Sc2PtAu in Amm2
functional: ML-DFT (r2SCAN)
shear modulus: 35 GPa